According to ML-r²SCAN with HSE06 band edges, O vacancy in Lu2Zr4O11 (C2/c) (in the growth that favours it most) (remark: further charges may be stable) has a formation energy with Fermi level in mid gap of -1.11 eV.
According to ML-r²SCAN+rVV10 with HSE06 band edges, interstitial H in InGa3Te4 (P3m1) (in the growth that favours it most) (remark: further charges may be stable) has a formation energy with Fermi level in mid gap of 1.37 eV.
At the ML-r²SCAN with HSE06 band edges level, the Ga_Mg defect in MgGa2O4 (P4_122) (under the most favorable growth conditions for the defect) (remark: further charges may be stable) shows a formation energy with Fermi level in mid gap of -1.44 eV.
At the ML-r²SCAN with HSE06 band edges level, Al on C's site in Hf3CO8 (I-42m) (in the growth that favours it most) (remark: further charges may be stable) shows a formation energy with Fermi level in mid gap of -0.22 eV.
According to ML-r²SCAN with HSE06 band edges, the F_Te defect in Nb3Sb2Te5 (I-43m) (under the most favorable growth conditions for the defect) (remark: further charges may be stable) has a formation energy with Fermi level in mid gap of 2.36 eV.
At the ML-r²SCAN with HSE06 band edges level, the V_Sr defect in SrWO4 (I4_1/a) (under the most favorable growth conditions for the defect) (remark: further charges may be stable) shows a formation energy with Fermi level in mid gap of 1.10 eV.
According to ML-r²SCAN+rVV10 with HSE06 band edges, the Li_Cd defect in CdSe (F-43m) (under the most favorable growth conditions for the defect) (remark: further charges may be stable) has a formation energy with Fermi level in mid gap of 0.37 eV.
At the ML model of the study of a defect (r²SCAN, against HSE06's band edges) level, the H_i defect in Li2Sn2Te3 (C2/m) (remark: further charges may be stable) shows a defect's formation energy in mid-gap, under the growth that favours it of 1.45 eV.
According to ML-r²SCAN with HSE06 band edges, the Li_Mg defect in Mg7Zr7SiO23 (Imm2) (under the most favorable growth conditions for the defect) (remark: further charges may be stable) has a formation energy with Fermi level in mid gap of 0.14 eV.
At the ML-r²SCAN+rVV10 with HSE06 band edges level, the In_Cd defect in Cd5TeS4 (I-4m2) (under the most favorable growth conditions for the defect) (remark: further charges may be stable) shows a formation energy with Fermi level in mid gap of -0.24 eV.
At the ML-r²SCAN with HSE06 band edges level, the F_O defect in Hf3ZrO8 (P1) (under the most favorable growth conditions for the defect) (remark: further charges may be stable) shows a formation energy with Fermi level in mid gap of -1.40 eV.
According to an ML model of the study of a defect (r²SCAN, against HSE06's band edges), the Al_Sn defect in Zn2SnSiN4 (Pmn2_1) (remark: further charges may be stable) has a defect's formation energy in mid-gap, under the growth that favours it of 0.76 eV.
At the ML-r²SCAN with HSE06 band edges level, the Ge_In defect in ZnIn2GeP4 (I-42m) (under the most favorable growth conditions for the defect) (remark: further charges may be stable) shows a formation energy with Fermi level in mid gap of 0.24 eV.
According to an ML model of the study of a defect (r²SCAN+rVV10, against HSE06's band edges), the H_i defect in Nb2TeSe3I4 (P-1) (remark: further charges may be stable) has a defect's formation energy in mid-gap, under the growth that favours it of 1.57 eV.
At the ML-r²SCAN with HSE06 band edges level, the Ca_Hg defect in Mg2HgCdS4 (I-42m) (under the most favorable growth conditions for the defect) (remark: further charges may be stable) shows a formation energy with Fermi level in mid gap of 0.74 eV.
According to an ML model of the study of a defect (r²SCAN, against HSE06's band edges, with one trapped carrier's self-interaction removed), Ti on Y's site in Y2Pt2O7 (Fd-3m) (remark: further charges may be stable) has a defect's formation energy in mid-gap, under the growth that favours it of 1.55 eV.
According to an ML model of the study of a defect (r²SCAN, against HSE06's band edges), Rh on Ta's site in Li8TaNb7O24 (R3) (remark: further charges may be stable) has a defect's formation energy in mid-gap, under the growth that favours it of 1.26 eV.
According to an ML model of the study of a defect (r²SCAN, against HSE06's band edges), the As_Te defect in MgTe6O13 (R-3) (remark: further charges may be stable) has a defect's formation energy in mid-gap, under the growth that favours it of 0.60 eV.
According to ML-r²SCAN+rVV10 with HSE06 band edges, the Cd_S defect in Mg4CdS5 (R3m) (under the most favorable growth conditions for the defect) (remark: further charges may be stable) has a formation energy with Fermi level in mid gap of 2.44 eV.
According to ML-r²SCAN with HSE06 band edges, the V_In defect in MgIn2S4 (Pnma) (under the most favorable growth conditions for the defect) (remark: further charges may be stable) has a formation energy with Fermi level in mid gap of 2.49 eV.
At the ML-r²SCAN+rVV10 with HSE06 band edges level, the Pm_Sr defect in SrAgScSe2S (Cmcm) (under the most favorable growth conditions for the defect) (remark: further charges may be stable) shows a formation energy with Fermi level in mid gap of 0.73 eV.
According to ML-r²SCAN with HSE06 band edges, the V_S defect in AgHg2AlS4 (I-42m) (under the most favorable growth conditions for the defect) (remark: further charges may be stable) has a formation energy with Fermi level in mid gap of 1.09 eV.
According to an ML model of the study of a defect (r²SCAN, against HSE06's band edges, with one trapped carrier's self-interaction removed), the Pb_Sn defect in ZrSnO4 (Cmmm) (remark: further charges may be stable) has a defect's formation energy in mid-gap, under the growth that favours it of 0.61 eV.
At the ML-r²SCAN with HSE06 band edges level, the Te_O defect in BaCl2·H2O (Pnma) (under the most favorable growth conditions for the defect) (remark: further charges may be stable) shows a formation energy with Fermi level in mid gap of 2.39 eV.
At the ML-r²SCAN with HSE06 band edges level, the Ga_Li defect in Li2GaAlSe4 (I-4) (under the most favorable growth conditions for the defect) (remark: further charges may be stable) shows a formation energy with Fermi level in mid gap of 1.09 eV.
At the ML-r²SCAN with HSE06 band edges level, K on Ba's site in BaMoO4 (I41/a) (in the growth that favours it most) (remark: further charges may be stable) shows a formation energy with Fermi level in mid gap of 0.17 eV.
According to ML-r²SCAN+rVV10 with HSE06 band edges, Al on Ge's site in Cd2GeSiAs4 (I-4) (in the growth that favours it most) (remark: further charges may be stable) has a formation energy with Fermi level in mid gap of 0.09 eV.
At the ML model of the study of a defect (r²SCAN, against HSE06's band edges) level, interstitial Tb in K2MgSbI (P4/nmm) (remark: further charges may be stable) shows a defect's formation energy in mid-gap, under the growth that favours it of 2.10 eV.
According to ML-r²SCAN with HSE06 band edges, the F_S defect in CuBSeS (Cc) (under the most favorable growth conditions for the defect) (remark: further charges may be stable) has a formation energy with Fermi level in mid gap of 2.27 eV.
At the ML model of the study of a defect (r²SCAN, against HSE06's band edges) level, the S_i defect in Sc3IrO6 (R-3) (remark: further charges may be stable) shows a defect's formation energy in mid-gap, under the growth that favours it of 4.61 eV.
At the ML-r²SCAN with HSE06 band edges level, the N_O defect in Mg4Nb2O9 (P6_3/m) (under the most favorable growth conditions for the defect) (remark: further charges may be stable) shows a formation energy with Fermi level in mid gap of 2.20 eV.
At the ML-r²SCAN with HSE06 band edges level, W on Nb's site in CuNbO3 (Pnma) (in the growth that favours it most) (remark: further charges may be stable) shows a formation energy with Fermi level in mid gap of 0.05 eV.